Neural-network predictions for materials that may not exist (not first-principles results):

compound & space group & theory & result \\
\hline
CoGe₃S₄ & P6/mmm & ML-r²SCAN & imaginary part of the interband dielectric function at 3 eV 14 \\
Ba₃Cs₂Cu₂S₁₀Sb₂ & C2/m & ML-r2SCAN and r2SCAN+rVV10 & ωLO,max 408 cm-1 \\
Cr₃Ti₂V₂W₉ & P4₂/mcm & ML-r²SCAN & magnitude of the spin polarization at the Fermi level 1 % \\
AgAuBaSe₄Sn & P3̄ & ML-r2SCAN+rVV10 and r2SCAN & hole polaron effective mass 0.8 m0 \\
Ta6Al3GaSe9S3 & Cmcm & ML-r2SCAN+rVV10 & imaginary part of the interband dielectric function at 1 eV 3.1 \\
TaH6N2O2Br3 & P-1 & ML-r²SCAN & r2SCAN-calculated gap in the absence of spin-orbit effects 2.8 eV \\
GaKTe₃ & P1 & ML-r2SCAN+rVV10 & D_calc 4.4 g/cm3 \\
Ir₇Si₂Y & I4/mmm & ML-r²SCAN & reflectivity (633 nm) 57 % \\